ML estimates for possibly hypothetical materials:

| Crystal | Symmetry | Functional | Result |
|---|---|---|---|
| cubic In4Co | Im-3m | ML-DFT-r2SCAN | small-sphere absorption in water over the 700–1350 nm range 5.46 μm²/μm³ |
| orthorhombic AlPtZr | Pnma | ML-DFT-r2SCAN | optical dielectric constant (imaginary part, 633 nm) 18.8 |